Crystal & Functional & Remark & Gate threshold voltage shift [V] \\
\hline
amorphous SiO$_{2}$/HfO$_{2}$ interface modified by an oxide layer of 75 at.% La and 25 at.% Be on a cation basis & ML-r2SCAN meta-GGA & a learned potential made the glass; this method failed a lab check; the HfO2 is largely crystalline & -0.515 \\